Surrogate-model predictions

## rock-salt MgO, nearest-neighbor pair of a Be interstitial and a Be atom at an interstitial site
estimated HSE06 results
energy gain upon Be_i(0) + Be_i(0) → Be_i–Be_i(0): 0.91 eV

## hexagonal La2O3 (space group P-3m1), V_O-Cl_i pair
ML-predicted HSE06 results
Fermi-level-dependent binding energy at mid-gap: 1.5 eV

## wurtzite GaN, Cu_Ga-La_Ga pair
surrogate HSE06 results
reaction energy gain for Cu_Ga(0) + La_Ga(+1) → Cu_Ga–La_Ga(+1): 0.67 eV

## α-quartz SiO2, substitutional Fe on the Si site immediately neighbouring C at a site normally held by Si
ML-HSE06 results
binding energy for E_F pinned at mid-gap: 0.51 eV

## InGaZnO4 (space group P2/m), Si on Ga's site next to interstitial vanadium (V, which isn't a vacancy), an ordered alloy
estimated HSE06 hybrid DFT results
E_bind (energy released on pairing) for neutral pair from neutral constituents: 0.22 eV

## Si2N2O (space group Cmc21), F_N substitution paired with a Re atom occupying a Si site
surrogate HSE06 results
binding energy for F_N(+2) + Re_Si(+1) → F_N–Re_Si(+3): -1.06 eV

## Hf0.5Zr0.5O2 in hafnia's polar orthorhombic form, with Hf and Zr in alternate (001) planes, W on Zr's site next to a vacancy of Zr
estimated HSE06 results
charge-conserving binding energy for W_Zr(+1) + v_Zr(-4) → W_Zr–v_Zr(-3): 1 eV

## diamond, H at an interstitial site as a nearest neighbour of B occupying one C site
ML-predicted HSE06 results
complex binding energy with E_F at the valence band's top: 2.07 eV

## zinc-blende SiGe, nearest-neighbour pair of one As atom in place of a host Si atom and F occupying one Ge site, an ordered alloy
estimated HSE06 results
binding energy when E_F lies at mid-gap: 1.07 eV

## hafnon, HfSiO4, nearest-neighbor pair of Ta at a Si site and Al replacing a Si atom
ML-estimated HSE06 results
fixed-charge binding energy (q = -2): -0.17 eV

## Si-I, first-neighbour pair formed by one Co atom in an interstitial position and a single Si interstitial
ML-HSE06 results
binding energy (attraction positive) for Co_i(0) + Si_i(-1) → Co_i–Si_i(-1): 1.71 eV

## cubic Y2O3, Ge substituting for Y immediately neighbouring substitutional Cu on the Y site
ML-predicted HSE06 results
binding energy in the neutral charge state: 3.69 eV

## zinc-blende BAs, Mg replacing a B atom beside an As atom occupying a B site
ML-estimated HSE06 results
binding energy for As_B(+1) + Mg_B(-1) → As_B–Mg_B(0): 0.42 eV

## monoclinic ZrO2 (space group P21/c), In at a site normally held by Zr and As substituting for Zr on neighbouring sites
ML-HSE06 results
binding energy in the neutral charge state: 3.25 eV

## cubic AlAs, Ga_Al substitution paired with a vacant As site
ML-HSE06 results
neutral binding energy: 0.55 eV

## wurtzite ZnO, vacant O site and Ba on the Zn sublattice on neighbouring sites
ML-HSE06 results
defect-pair binding energy for Ba_Zn(0) + v_O(0) → Ba_Zn–v_O(0): 0.57 eV

## monoclinic HfO2, single Cr interstitial next to a single F atom replacing O
estimated HSE06 results
neutral binding energy: 1.18 eV

## bixbyite Sc2O3, one Li atom in an interstitial position directly beside an extra N atom between lattice sites
surrogate HSE06 results
binding energy (positive if they attract) (between neutral defects): 3.51 eV

## α-Al2O3, complex of beryllium at an aluminum site and lithium replacing an aluminum atom
surrogate HSE06 results
binding energy (positive if they attract) (Be_Al(+1) + Li_Al(0) → Be_Al–Li_Al(+1)): 0.98 eV

## h-BN (space group P63/mmc), complex of Si substituting for B and the Mo_B substitutional defect at nearest-neighbour separation
surrogate HSE06 results
stabilization energy of the pair in Mo_B(+1) + Si_B(+1) → Mo_B–Si_B(+2): -0.45 eV

## rhombohedral perovskite LaAlO3, Lu occupying one Al site as a nearest neighbour of one Si atom in place of a host Al atom
estimated HSE06 results
association energy for Lu_Al(+1) + Si_Al(+1) → Lu_Al–Si_Al(+2): 0.05 eV

## fluorite CaF2, Cl on the F site next to S at a F site
ML-HSE06 results
pair binding energy at total charge +3: 1.87 eV

## wurtzite AlN (space group P63mc), As_N-C_i pair
estimated HSE06 results
energy gain upon As_N(0) + C_i(-2) → As_N–C_i(-2): 0.49 eV

## wurtzite BeO (space group P63mc), F on O's site next to Si on Be's site
ML-estimated HSE06 results
neutral binding energy: 2.3 eV